Estimated by a model fitted to DFT

- Au(111) on N-ended Ta2N(0001) (ε-Fe2N structure): ML-r2SCAN+rVV10 (remark: this method has passed no lab check, and failed one on pairs that react) work of separation 1.33 J m⁻²
- IrO$_2$(110)/Al(111) junction: ML-r2SCAN+rVV10 work of separation 3.61 J m⁻²
- Cr$_2$AlC(0001)/ZrGe$_2$(021) junction: ML-r2SCAN+rVV10 work of separation 3.87 J m⁻²
- Fm-3m Co2FeAl(110) on Pm-3n Mo3Ge(110): ML-r2SCAN+rVV10 work of separation 4.68 J m⁻²
- CaAg(010)/KLaTe$_2$(10$\bar{1}$4) junction: ML-r2SCAN+rVV10 (remark: this method failed a lab check: work of separation) work of separation 0.7 J m⁻²
- TaAs$_2$(10$\bar{1}$)/Ir(110) junction: ML-r2SCAN+rVV10 work of separation 3.42 J m⁻²
- V$_3$Si(111)/Ag(111) junction: ML-r2SCAN+rVV10 work of separation 2.52 J m⁻²
- Fd-3m YIr2(111) on P4/mcc NbTe4(111): ML-r2SCAN+rVV10 work of separation 2.67 J m⁻²
- Fm-3m TbAs(100) on P63/mmc Re(0001): ML-r2SCAN+rVV10 work of separation 2.52 J m⁻²
- Cu$_3$Ge(100)/AlTi$_4$N$_3$(0001) junction: ML-r2SCAN+rVV10 work of separation 4.12 J m⁻²
- MgB$_2$(10$\bar{1}$0)/Rb$_2$TeCl$_6$(111) junction: ML-r2SCAN+rVV10 (remark: this method failed a lab check: work of separation) work of separation 1.09 J m⁻²
- R-3m KDyS2(10-14) on Pm-3m BaZrO3(100): ML-r2SCAN+rVV10 work of separation 1.45 J m⁻²
- P43212 Cu2S(100) on Fm-3m LiBr(100): ML-r2SCAN+rVV10 work of separation 0.33 J m⁻²
- Ca(001)/Mo$_2$C(110) (ζ-Fe2N structure): ML-r2SCAN+rVV10 (remark: this method has passed no lab check, and failed one on pairs that react) work of separation 2.46 J m⁻²
- P-3m1 ZrTe2(0001) on P-3m1 CaCd2Sb2(0001): ML-r2SCAN+rVV10 (remark: this method failed a lab check: work of separation) work of separation 0.43 J m⁻²
- Ce(111)/ZrO$_2$(001) (tetragonal zirconia structure): ML-r2SCAN+rVV10 (remark: this method failed a lab check: a work of adhesion's change between two substrates) work of separation 1.96 J m⁻²